Machine-learning estimates, not calculations

Q: What does ML-estimated HSE06 give for the Fe-Si pair (Fe_{i}–Si_{Ge}) in alpha-Ge?
A: The binding energy Eb for n-type limit, EF = Ec (isolated defects minus complex) is 0.09 eV.

Q: What does estimated HSE06 give for the Te-B pair (Te_{N}–B_{Si}) in beta-Si3N4?
A: The binding energy Eb for (B_{Si}-Te_{N})^+ from B_{Si}^0 + Te_{N}^+ (isolated defects minus complex) is 2.24 eV.

Q: What does surrogate HSE06 give for the Cu-Pd pair (Cu_{i}–Pd_{Si}) in diamond cubic Si?
A: The binding energy Eb for (Pd_{Si}-Cu_{i})^- from Pd_{Si}^- + Cu_{i}^0 (isolated defects minus complex) is 1.05 eV.

Task: estimate the ML-estimated HSE06 result for the H-Zn pair (H_{i}–Zn_{Be}) in wurtzite BeO in P6_3mc.
Answer: binding energy Eb for (Zn_{Be}-H_{i})^+ from Zn_{Be}^0 + H_{i}^+ (isolated defects minus complex) 0.17 eV

Q: What does surrogate HSE06 give for the H-S pair (H_{i}–S_{Ge}) in zinc-blende SiGe (an ordered alloy)?
A: The binding energy Eb for (S_{Ge}-H_{i})^+ from S_{Ge}^2+ + H_{i}^- (isolated defects minus complex) is 1.45 eV.

Q: What does ML-HSE06 give for Fe on Al's site next to Li on Al's site in alpha-Al2O3 in R-3c?
A: The binding energy Eb for (Fe_{Al}-Li_{Al})^3- from Fe_{Al}^- + Li_{Al}^2- (isolated defects minus complex) is -0.83 eV.

Task: estimate the ML-predicted HSE06 result for Mo on Al's site next to Ni on Al's site in wurtzite AlN in P63mc.
Answer: binding energy Eb for n-type limit, EF = Ec (isolated defects minus complex) -0.16 eV

Task: estimate the ML-HSE06 result for the Ta-Na pair (Ta_{W}–Na_{W}) in tungstenite (WS2) in P6_3/mmc.
Answer: binding energy Eb for neutral defects (isolated defects minus complex) 0.36 eV

Q: What does estimated HSE06 give for As on Hf's site next to La on Hf's site in monoclinic HfO2 in P21/c?
A: The binding energy Eb for neutral defects (isolated defects minus complex) is 3.53 eV.

Task: estimate the surrogate HSE06 result for the Ge-Ca pair (Ge_{Ga}–Ca_{Ga}) in hexagonal GaN.
Answer: binding energy Eb for (Ca_{Ga}-Ge_{Ga})^0 from Ca_{Ga}^- + Ge_{Ga}^+ (isolated defects minus complex) 0.56 eV

Q: What does estimated HSE06 give for the vacancy-P pair (V_{In}–P_{In}) in CuAu-type InGaAs2 (an ordered alloy)?
A: The binding energy Eb for (P_{In}-V_{In})^0 from P_{In}^2+ + V_{In}^2- (isolated defects minus complex) is 1.28 eV.

Q: What does surrogate HSE06 give for La on In's site next to Mo on In's site in bixbyite In2O3 in Ia-3?
A: The binding energy Eb for EF = Ev + Eg/2 (isolated defects minus complex) is 0.2 eV.

Q: What does estimated HSE06 give for F on C's site next to Mg on C's site in 4H-SiC in P63mc?
A: The binding energy Eb for (F_{C}-Mg_{C})^- from F_{C}^+ + Mg_{C}^2- (isolated defects minus complex) is 2.45 eV.

Task: estimate the estimated HSE06 result for Ba on B's site next to Ti on B's site in h-BN in P63/mmc.
Answer: binding energy Eb for (Ba_{B}-Ti_{B})^0 from Ba_{B}^- + Ti_{B}^+ (isolated defects minus complex) 1.86 eV

Q: What does ML-HSE06 give for the Be-As pair (Be_{Ge}–As_{Ge}) in alpha-quartz GeO2?
A: The binding energy Eb for (As_{Ge}-Be_{Ge})^+ from As_{Ge}^+ + Be_{Ge}^0 (isolated defects minus complex) is 0.44 eV.

Task: estimate the ML-estimated HSE06 result for the Be-S pair (Be_{i}–S_{O}) in HfZrO4 in Pc (an ordered alloy).
Answer: binding energy Eb for (S_{O}-Be_{i})^2- from S_{O}^0 + Be_{i}^2- (isolated defects minus complex) 0.67 eV

Q: What does ML-HSE06 give for the Sn-Ba pair (Sn_{Ga}–Ba_{Ga}) in beta-Ga2O3 in C2/m?
A: The binding energy Eb for neutral defects (isolated defects minus complex) is 3.34 eV.

Q: What does surrogate HSE06 give for the Cl-Au pair (Cl_{i}–Au_{C}) in cubic diamond (C)?
A: The binding energy Eb for EF = Ev + Eg/2 (isolated defects minus complex) is 3.77 eV.

Q: What does ML-predicted HSE06 give for the P-Fe pair (P_{Te}–Fe_{Zn}) in cubic ZnTe?
A: The binding energy Eb for p-type limit, EF = Ev (isolated defects minus complex) is 0.54 eV.

Task: estimate the ML-estimated HSE06 result for the Na-Se pair (Na_{i}–Se_{O}) in alpha-quartz SiO2.
Answer: binding energy Eb for p-type limit, EF = Ev (isolated defects minus complex) -1.61 eV

Q: What does ML-HSE06 give for the Fe-B pair (Fe_{Sc}–B_{Sc}) in cubic Sc2O3?
A: The binding energy Eb for (B_{Sc}-Fe_{Sc})^2- from B_{Sc}^- + Fe_{Sc}^- (isolated defects minus complex) is 0.44 eV.

Task: estimate the ML-estimated HSE06 result for the Zr-Sb pair (Zr_{Ga}–Sb_{Zn}) in InGaZnO4 in P2/m (an ordered alloy).
Answer: binding energy Eb for (Sb_{Zn}-Zr_{Ga})^4+ from Sb_{Zn}^3+ + Zr_{Ga}^+ (isolated defects minus complex) -0.76 eV

Q: What does ML-estimated HSE06 give for K on Ca's site next to Na on Ca's site in CaF2 in Fm-3m?
A: The binding energy Eb for (K_{Ca}-Na_{Ca})^+ from K_{Ca}^+ + Na_{Ca}^0 (isolated defects minus complex) is 0.87 eV.

Q: What does ML-HSE06 give for the Zr-S pair (Zr_{W}–S_{Se}) in 2H-WSe2?
A: The binding energy Eb for (S_{Se}-Zr_{W})^0 from S_{Se}^0 + Zr_{W}^0 (isolated defects minus complex) is 0.21 eV.